Rough figures, taken from calculations and perturbed at random

crystal & case & theory & remark & result \\
\hline
Hf0.5Zr0.5O2 in hafnia's polar orthorhombic form, with Hf and Zr in alternate (001) planes & N on O's site next to Ta on Hf's site & approximate HSE06 & some electrons of N_O–Ta_Hf(-5) may be the host's own; N_O–Ta_Hf(-5) may not be converged; some electrons of Ta_Hf(-4) may be the host's own & energy released by the reaction N_O(-1) + Ta_Hf(-4) → N_O–Ta_Hf(-5) -0.16 eV \\
wurtzite ZnO & nearest-neighbor pair of Si replacing a Zn atom and a Cu_Zn substitution & approximate HSE06 & - & pair binding energy (Cu_Zn(0) + Si_Zn(+2) → Cu_Zn–Si_Zn(+2)) 0.29 eV \\